{"compound": "Fe2Co3In", "space_group": "Cmmm, No. 65", "method": "ML-r2SCAN meta-GGA", "magnitude of the spin polarization at the Fermi level [%]": 31}